Calculated results with some random noise added

ZnSe, Cr_int^+2, zinc-blende, unpaired electrons: 4
functional: approximate r2SCAN
rate-limiting migration barrier (in all three dimensions): 0.51 eV

silicon, Sn at a Si site paired with a V_Si vacancy
functional: approximate HSE06
pair binding energy (Sn_Si(0) + v_Si(0) → Sn_Si–v_Si(0)): 1.22 eV

rhombohedral LaAlO3 (R-3c), Ca on La's site next to N on O's site
functional: approximate HSE06
+4/+3 ionization level above the VBM: 0.01 eV

wurtzite BeO, B atom at an interstitial site with charge -1
functional: approximate r2SCAN
activation energy for migration (within the (0 0 1) plane): 0.97 eV

MgO (Fm-3m), oxygen vacancy beside a scandium atom occupying a magnesium site
functional: approximate HSE06
binding energy of the pair in charge state +1: -0.19 eV

monoclinic HfO2, Ba_Hf-Sn_Hf pair
functional: approximate HSE06
remark: some electrons of Ba_Hf–Sn_Hf(-4) may be the host's own; the host may rearrange around Ba_Hf–Sn_Hf(-4)
binding energy (positive if they attract) (Fermi level at the conduction band's bottom): -0.56 eV

SnO (P4/nmm), Au migration by the interstitial mechanism, tetragonal, charge +1
functional: approximate HSE06
migration energy (within the (0 0 1) plane): 0.02 eV

GaP (F-43m), Si migration by the interstitial mechanism, zinc-blende, charge 0
functional: approximate HSE06
long-range migration barrier (in all three dimensions): 1.09 eV

beta-Si3N4 (P63/m), one Ge atom in place of a host Si atom next to the C_N substitutional defect
functional: approximate HSE06
remark: some electrons of C_N–Ge_Si(-3) may be the host's own
binding energy (attraction positive) for C_N(-1) + Ge_Si(-2) → C_N–Ge_Si(-3): -0.77 eV

monoclinic ZrO2, Sr at a Zr site beside N replacing an O atom
functional: approximate HSE06
remark: N_O–Sr_Zr(+5) may not be converged
transition level above valence band (+5/+3): 0.33 eV

HfSiO4 (I41/amd), nearest-neighbor pair of a Si vacancy and an O vacancy
functional: approximate HSE06
remark: v_O–v_Si can rearrange into a lower defect
E(-2/-3) − E_VBM: 5.77 eV

β-Ga2O3, nearest-neighbour pair of Mg at a site normally held by Ga and a single F atom replacing O
functional: approximate HSE06
binding energy for all-neutral constituents: 4.12 eV

ZrSiO4 (I41/amd), V_O-V_Zr complex
functional: approximate HSE06
remark: v_O–v_Zr(-4) may not be converged; v_Zr(-4) may not be converged
binding energy (positive if they attract) (Fermi level at the host's own trapped electron's level): 0.04 eV

4H-SiC (P63mc), missing carbon atom beside sulfur in place of one carbon atom
functional: approximate HSE06
stabilization energy of the pair in S_C(+1) + v_C(0) → S_C–v_C(+1): 2.08 eV

wurtzite GaN, Al_Ga-S_N pair
functional: approximate HSE06
binding energy with pair and constituents neutral: 0.34 eV

quartz (SiO2) (P3221), complex of Mg occupying one Si site and C occupying one O site at nearest-neighbour separation
functional: approximate HSE06
remark: C_O–Mg_Si(+2) has rearranged away from the named sites; C_O–Mg_Si(+2) may not be converged; the host may rearrange around Mg_Si(+1); a lower state of Mg_Si(+1) may be missing
pair binding energy for a Fermi level at the valence band's top: 7.33 eV